In place of calculations or measurements, all entries below give a machine-learned model's estimate of what the named method would yield. Some random noise has been added.

Our estimated HSE06 estimate of the binding energy of the complex (positive if bound) for neutral defects for a titanium dopant on a molybdenum site next to a silicon dopant on a sulfur site (Ti_Mo–Si_S) in 2H-MoS2 (P6_3/mmc) is 0.4 eV.
For the pairing energy (neutral pair from neutral constituents, positive if bound) for the O-Si pair (O_i–Si_B) in c-BN, the estimated HSE06 value is about 3.3 eV.
The interface segregation energy (lowest-energy interface site minus semiconductor bulk site) obtained with estimated r2SCAN for interstitial Li at the interface of SiGe(110) with an overlayer of ZrGe₂ (C49) (remark: an idealized interface) is about -1.02 eV.
With estimated r2SCAN, the impurity-modified work of separation for Au(111) deposited over P at a dose of 1.3e15 cm^-2 on TiSi₂(010) (C49 structure) (remark: not checked against measurements) is 0.52 J/m2.
In the estimated HSE06 description of the GaV cluster in diamond-cubic Ge after capturing a single Ag interstitial, the trap binding energy (last interstitial only, all species neutral, positive if trapped) is 3.4 eV.
We report the estimated HSE06 binding energy (positive if they attract) (between neutral defects) for the Ti-C pair (Tiᵢ–Cᵢ) in GaN as 2.93 eV.
The predicted work of separation after relaxation for Os(0001) deposited over F at 1/3 monolayer coverage on B-terminated TiB₂(0001) (aluminium diboride structure) (remark: this method has passed no lab check, and failed one on pairs that react), using estimated r²SCAN+rVV10, is 0.90 J/m2.
The estimated HSE06 value of the binding energy of the added interstitial for a vacant site bordered by three Te in substitutional positions in Si (elemental silicon) after capturing an extra N atom between lattice sites (remark: all defects neutral) is about 1.6 eV.
The short answer is that the estimated HSE06 association energy (neutral defects, isolated defects minus complex) for the vacancy next to the Ni interstitial in Si-I is 3.23 eV.
Our estimated HSE06 estimate of the binding energy (positive if they attract) (between neutral defects) for the Al$_{\mathrm{Zr}}$-Li$_{\mathrm{i}}$ complex in zircon-type ZrSiO$_4$ is about 5.7 eV.
The estimated r2SCAN prediction for the dopant segregation energy (best interface site relative to the semiconductor interior, negative if the interface is preferred) of interstitial Zr at the boundary between Si(111) and a film of Au (fcc) (remark: an idealized interface) is -3.16 eV.
Entry for a substitutional Sb atom at the interface of Zr₂Si on SiGe(100) (remark: an idealized interface): estimated r2SCAN interface segregation energy (referenced to the dopant inside the semiconductor, negative if the best interface site attracts it) = -1.6 eV.
Note that the estimated HSE06 overall binding energy for the vacancy-centred Al3GaV cluster in germanium (remark: all defects neutral) is 1.7 eV.
In this work, the interface segregation energy (lowest-energy interface site minus semiconductor bulk site) for Ga at a site normally held by Si at the interface between TiCr₂ and Si(111) (remark: an idealized interface) at the estimated r2SCAN level is -0.9 eV.
For the relaxed work of separation (cost per unit area of detaching the film, with the impurity on the more favourable face) for Ti(0001) bonded to LaScO₃(010) (orthorhombic perovskite structure) with a sheet density of 6.1e14 S atoms per cm² in between (remark: this method failed a lab check: a work of adhesion's change between two substrates), the estimated r²SCAN+rVV10 value is 1.7 J/m2.
If estimated r2SCAN is used for a substitutional Be atom at the interface of Cr₃Si (A15) on Si(100) (remark: an idealized interface), the resulting segregation energy (minimum dopant energy over interface sites minus its energy within the semiconductor) is -3.21 eV.
Going by estimated r²SCAN+rVV10, the relaxed separation energy per unit area for Pd₂Si(112̄1) (Fe2P structure) covered first with a sheet density of 1.2e15 Cl atoms per cm² and then with Sn(100) (remark: this method has passed no lab check, and failed one on pairs that react) should be 1.3 J/m2.
